Estimates, from a fitted model

# ML-estimated compression modulus [GPa]; ML-estimated thermal conductivity [W/mK]
Zn0.4Be0.6Te = 58 11.8
cubic OPd4Rh2 (Fd-3m, cubic) = 210 21.6
cubic La0.51Y0.49H3 (Fm-3m, cubic) = 71 3.69
K0.58Na1.42MgC2O6 = 61 2.40
F6Na2Pt = 34 1.81
ScAg3Se3 = 58 0.394
IrTe3 = 90 6.0
Sn0.06Pb0.94 = 42 18.0
CoGe0.6Si2.4P3 = 120 7.9
Nb3LaC3 = 180 19.0
LaIn (Fm-3m) = 48 12.7
tetragonal V3Hf2 (P4/mbm, tetragonal) = 120 9.5
WGaZrHf = 150 17.0
Cu1.94Ni0.06S = 90 1.05
Hf3.96Sc0.04C2.68 = 190 28.1
Y0.76Lu0.24BaO3 = 110 1.95
Co0.25Fe0.75O = 150 4.96
NiN2 = 210 31.9
Hf5B6 = 210 49.3
Zr3RbC6O23 = 36 2.89
MoY4SeS7 = 75 1.44
DyB2Pt2C = 220 14.7
Tc0.1Ni0.9B2 = 250 33.0
Mg2Ca0.08Sr0.92Te3 = 39 1.48
Pb2Mn = 43 8.3
Cl3BrTi = 8 0.96
Cu6Zn2Pr3 = 71 15.0
Al4GeO8 = 190 10.2
Ga0.95Cr0.05S = 37 6.0
Pd2SiB = 180 24.3
Cd2K3Cl7 = 22 0.99
Ge4TeS3 = 38 0.89